Machine-learning estimates, not calculations

monoclinic HfO2, Si_Hf-Li_i pair
functional: surrogate HSE06
remark: shallow levels aren't counted
transition level above valence band (0/-1): 4.63 eV

4H-SiC, Au replacing a C atom paired with Be on the Si site
functional: surrogate HSE06
remark: shallow levels aren't counted
transition level above valence band (-1/-2): 2.14 eV